Properties predicted by machine learning for materials that may not exist (not calculations):

We ran ML-r2SCAN with HSE06 band edges on a substitutional manganese impurity at the tantalum site in lithium orthotantalate (C2/c) (in the growth that favours it most) (remark: further charges may be stable) and found that its energy of defect formation with the Fermi level at the gap centre is 0.03 eV.
We ran ML-r2SCAN with HSE06 band edges on interstitial O in SrP2O6 (C2/c) (in the growth that favours it most) (remark: further charges may be stable) and found that its energy of defect formation with the Fermi level at the gap centre is 1.95 eV.
We ran ML-r2SCAN with HSE06 band edges on a chromium self-interstitial in chromium tantalate (P2/c) (in the growth that favours it most) (remark: further charges may be stable) and found that its energy of defect formation with the Fermi level at the gap centre is 1.25 eV.
When a substitutional lithium impurity at the neodymium site in neodymium ruthenate (Fd-3m) (in the growth that favours it most) is calculated with ML-r2SCAN with HSE06 band edges (remark: further charges may be stable), the energy of defect formation with the Fermi level at the gap centre is 1.17 eV.
We ran ML-r2SCAN+rVV10 with HSE06 band edges on a tellurium-on-bismuth antisite defect in Bi2 S2 Te1 (P3m1) (in the growth that favours it most) (remark: further charges may be stable) and found that its energy of defect formation with the Fermi level at the gap centre is 0.28 eV.
When O on P's site in SrAgP (P-62m) (in the growth that favours it most) is calculated with ML-r2SCAN with HSE06 band edges (remark: further charges may be stable), the energy of defect formation with the Fermi level at the gap centre is 2.86 eV.
When a molybdenum self-interstitial in Ca1 Cs2 Mo2 O9 (Cc) (in the growth that favours it most) is calculated with ML-r2SCAN with HSE06 band edges (remark: further charges may be stable), the energy of defect formation with the Fermi level at the gap centre is 3.29 eV.
When a substitutional lanthanum impurity at the scandium site in Ge1 Sc2 Se4 (Fd-3m) is calculated with an ML model of the study of a defect (r2SCAN+rVV10, against HSE06's band edges) (remark: further charges may be stable), the defect formation enthalpy at mid-gap EF under the growth conditions most favourable to the defect is 0.74 eV.